Surrogate-model predictions

| Crystal | Space group | Case | Functional | Remark | Result |
|---|---|---|---|---|---|
| hexagonal La2O3 | - | defect pair of an Y-for-La substitution and Co in an interstitial position (Y_La–Co_i) | ML-HSE06 | - | pairing energy ((Y_La–Co_i)[0] formed from Y_La[0] + Co_i[0], isolated defects minus complex) 0.22 eV |
| GaN | - | defect pair of a F-for-N substitution and Cu in an interstitial position (F_N–Cu_i) | ML-estimated HSE06 | - | pairing energy ((F_N–Cu_i)[+3] formed from F_N[+2] + Cu_i[+1], isolated defects minus complex) -0.84 eV |
| bixbyite Sc2O3 | - | defect pair of an Y-for-Sc substitution and H in an interstitial position (Y_Sc–H_i) | ML-estimated HSE06 | - | pairing energy (neutral defects, isolated defects minus complex) 0.04 eV |
| HfSiO4 | I41/amd | C on Hf's site next to Na on Si's site | ML-predicted HSE06 | - | pairing energy ((C_Hf–Na_Si)[0] formed from C_Hf[0] + Na_Si[0], isolated defects minus complex) 2.55 eV |
| BeO | P63mc | Cu migration by the interstitial mechanism, wurtzite, charge -1 | ML-predicted r²SCAN | - | migration barrier 0.7 eV |
| tetragonal SnO | - | Br interstitial migration, charge state -1 | estimated r²SCAN | - | migration barrier 0.24 eV |
| ordered Hf0.5Zr0.5O2 | Pc | defect pair of an Al-for-Zr substitution and a Li-for-Zr substitution (AlZr–LiZr), ordered alloy | ML-estimated HSE06 | - | pairing energy ((Al_Zr–Li_Zr)[0] formed from Al_Zr[0] + Li_Zr[0], isolated defects minus complex) 1.4 eV |
| 4H-SiC | - | defect pair of an Al-for-C substitution and a N-for-Si substitution (AlC–NSi) | ML-predicted HSE06 | - | pairing energy ((Al_C–N_Si)[-1] formed from Al_C[-1] + N_Si[0], isolated defects minus complex) 2.14 eV |
| rutile (TiO2) | - | defect pair of a La-for-Ti substitution and H in an interstitial position (La_Ti–H_i) | ML-estimated HSE06 | - | pairing energy ((La_Ti–H_i)[+1] formed from La_Ti[0] + H_i[+1], isolated defects minus complex) 0.05 eV |
| monoclinic Ga2O3 | - | defect pair of an In-for-Ga substitution and a La-for-Ga substitution (InGa–LaGa) | ML-estimated HSE06 | - | pairing energy ((In_Ga–La_Ga)[+1] formed from In_Ga[0] + La_Ga[+1], isolated defects minus complex) 0.01 eV |
| rutile GeO2 | P42/mnm | Ca on Ge's site next to Sb on Ge's site | ML-estimated HSE06 | shallow levels aren't counted | transition level ε(0/-1) measured from the VBM 0.96 eV |
| ordered crystalline ZnGaInO4 | - | vanadium interstitial migration, charge state +4 | surrogate r²SCAN | - | migration barrier 1.47 eV |
| ZnSe | - | defect pair of an As-for-Zn substitution and an Y-for-Zn substitution (AsZn–YZn) | ML-predicted HSE06 | shallow levels aren't counted | transition level ε(+2/+1) measured from the VBM 1.3 eV |
| β-Si3N4 | - | defect pair of a Be-for-Si substitution and an In-for-Si substitution (BeSi–InSi) | ML-HSE06 | shallow levels aren't counted | transition level ε(0/-1) measured from the VBM 0.73 eV |
| cubic Y2O3 | Ia-3 | Cu on Y's site next to P on Y's site | ML-predicted HSE06 | shallow levels aren't counted | transition level ε(0/-2) measured from the VBM 4.16 eV |
| bixbyite In2O3 | Ia-3 | defect pair of a S-for-O substitution and Li in an interstitial position (S_O–Li_i) | surrogate HSE06 | shallow levels aren't counted | transition level ε(+7/+5) measured from the VBM 0.4 eV |